# Properties predicted by machine learning (not first-principles results)

Calculations on a neutral carbon vacancy defect (v_C) in monoclinic MgTi3C4 in C2/m, #12 with ML-r2SCAN yield a change in total supercell magnetisation on introducing a vacancy of 0.00 μB.
With ML-r2SCAN, we obtain for a neutral platinum vacancy defect (v_Pt) in rhombohedral La3Nb2Zn2Pt2 in R-3, #148 a change in total supercell magnetisation on introducing a vacancy of 0.00 μB.
Calculations on a neutral N vacancy in Ti3N4 in Pnma with ML-r2SCAN yield a change in total supercell magnetisation on introducing a vacancy of 0.01 μB.
Calculations on a neutral germanium vacancy defect (v_Ge) in tetragonal Ta4AlGe in P4/mcc, #124 with ML-r2SCAN yield a change in total supercell magnetisation on introducing a vacancy of 0.00 μB.
With ML-r2SCAN, we obtain for a neutral calcium vacancy defect (v_Ca) in monoclinic Ca2Cu2Ge in C2/c, #15 a change in total supercell magnetisation on introducing a vacancy of 0.00 μB.
Calculations on a neutral iodine vacancy defect (v_I) in monoclinic Sr7MgBi4I4 in Pc, #7 with ML-r²SCAN+rVV10 yield a change in total supercell magnetisation on introducing a vacancy of 1.02 μB.
Calculations on a neutral indium vacancy defect (v_In) in tetragonal TmCo15In4 in P4/mmm, #123 with ML-r2SCAN (remark: 4f moments left out) yield a change in total supercell magnetisation on introducing a vacancy of 1.60 μB.
With ML-r²SCAN+rVV10, we obtain for a neutral oxygen vacancy defect (v_O) in cubic Li2Cr3NbO8 in P4_332, #212 a change in total supercell magnetisation on introducing a vacancy of 0.00 μB.
With ML-PBEsol, we obtain for a neutral molybdenum vacancy defect (v_Mo) in tetragonal Mo5Ga3 in I4/mcm, #140 a change in total supercell magnetisation on introducing a vacancy of 0.00 μB.
Calculations on a neutral O vacancy in Zr36BiO36 in Cm with ML-PBEsol yield a change in total supercell magnetisation on introducing a vacancy of 0.00 μB.
Calculations on a neutral zinc vacancy defect (v_Zn) in hexagonal Al2MnZn3 in P6_3/mmc, #194 with ML-r2SCAN yield a change in total supercell magnetisation on introducing a vacancy of 0.05 μB.
With ML-r2SCAN, we obtain for a neutral oxygen vacancy defect (v_O) in monoclinic Dy2BiAlO6 in P2_1/c, #14 (remark: 4f moments left out) a change in total supercell magnetisation on introducing a vacancy of -0.01 μB.